Machine-learning estimates, not calculations

4H-SiC, O_C-Bi_C / ML-HSE06 hybrid DFT / association energy for (Bi_C–O_C)[1+] from Bi_C[1+] + O_C[0] (> 0 is attractive): 1.6 eV
zinc-blende ZnSe (F-43m), Ga on Se's site next to interstitial Cu / surrogate HSE06 hybrid DFT / association energy for (Ga_Se–Cu_i)[0] from Ga_Se[1-] + Cu_i[1+] (> 0 is attractive): 0.91 eV
α-quartz SiO2, Cu_i-V_Si / ML-predicted HSE06 hybrid DFT / association energy for (V_Si–Cu_i)[0] from V_Si[1-] + Cu_i[1+] (> 0 is attractive): 4.48 eV
monoclinic ZrO2 (P21/c), Ti on Zr's site next to interstitial Mn / surrogate HSE06 hybrid DFT / association energy for (Ti_Zr–Mn_i)[0] from Ti_Zr[0] + Mn_i[0] (> 0 is attractive): 0.63 eV
alpha-Al2O3, Ge_Al-Cl_O / estimated HSE06 hybrid DFT / association energy for (Cl_O–Ge_Al)[2+] from Cl_O[1+] + Ge_Al[1+] (> 0 is attractive): -0.36 eV
Si, N_i-Zn_Si / ML-predicted HSE06 hybrid DFT / association energy for neutral pair from neutral constituents (> 0 is attractive): 1.73 eV
c-In2O3, Y_In-Cu_In / ML-HSE06 hybrid DFT / association energy for (Cu_In–Y_In)[0] from Cu_In[0] + Y_In[0] (> 0 is attractive): 0.16 eV
wurtzite GaN (P63mc), interstitial Be next to interstitial N / ML-estimated HSE06 hybrid DFT / association energy for neutral pair from neutral constituents (> 0 is attractive): 3.25 eV
2H-MoS2, N_i-Ca_Mo / ML-predicted HSE06 hybrid DFT / association energy for E_F at the CBM (> 0 is attractive): 0.14 eV
AlN, Co_i-Fe_Al / ML-HSE06 hybrid DFT / association energy for neutral pair from neutral constituents (> 0 is attractive): 2.47 eV
monoclinic HfO2, In_Hf-Cd_Hf / ML-estimated HSE06 hybrid DFT / association energy for (Cd_Hf–In_Hf)[0] from Cd_Hf[0] + In_Hf[0] (> 0 is attractive): 0.77 eV
zincblende SiGe (F-43m), V_Ge-Al_Si, ordered alloy phase / surrogate HSE06 hybrid DFT / association energy for (Al_Si–V_Ge)[2-] from Al_Si[1-] + V_Ge[1-] (> 0 is attractive): 0.49 eV
cubic diamond (C), H_i-F_i / estimated HSE06 hybrid DFT / association energy for neutral pair from neutral constituents (> 0 is attractive): 4.17 eV
β-Ga2O3 (C2/m), Sc_Ga-Ca_Ga / ML-estimated HSE06 hybrid DFT / association energy for E_F at midgap (> 0 is attractive): 0.05 eV
h-BN (P63/mmc), C on B's site next to Sr on B's site / ML-predicted HSE06 hybrid DFT / association energy for (C_B–Sr_B)[0] from C_B[1+] + Sr_B[1-] (> 0 is attractive): 2.13 eV
beta-Si3N4, Cd_Si-C_Si / ML-estimated HSE06 hybrid DFT / association energy for (C_Si–Cd_Si)[4-] from C_Si[2-] + Cd_Si[2-] (> 0 is attractive): -0.87 eV
cassiterite (SnO2), In_Sn-Ge_Sn / estimated HSE06 hybrid DFT / association energy for E_F at the VBM (> 0 is attractive): 0.09 eV
Cu2O (Pn-3m), interstitial vanadium paired with a Ga atom occupying a Cu lattice site / surrogate HSE06 hybrid DFT / association energy for (Ga_Cu–vanadium_i)[1+] from Ga_Cu[0] + vanadium_i[1+] (> 0 is attractive): 0.57 eV
rutile (TiO2), K_i-Cr_i / surrogate HSE06 hybrid DFT / association energy for (Cr_i–K_i)[4+] from Cr_i[3+] + K_i[1+] (> 0 is attractive): -0.04 eV
GaP, Sr_Ga-Sc_Ga / estimated HSE06 hybrid DFT / association energy for (Sc_Ga–Sr_Ga)[1-] from Sc_Ga[0] + Sr_Ga[1-] (> 0 is attractive): 0 eV
CuAu-I ordered InGaAs2 (P-4m2), Ga on In's site next to Mg on Ga's site, an ordered alloy / ML-estimated HSE06 hybrid DFT / association energy for (Ga_In–Mg_Ga)[1-] from Ga_In[0] + Mg_Ga[1-] (> 0 is attractive): 0 eV
ZrSiO4 (I41/amd), Zr_Si-Mg_Si / ML-HSE06 hybrid DFT / association energy for (Mg_Si–Zr_Si)[1+] from Mg_Si[1+] + Zr_Si[0] (> 0 is attractive): 0.54 eV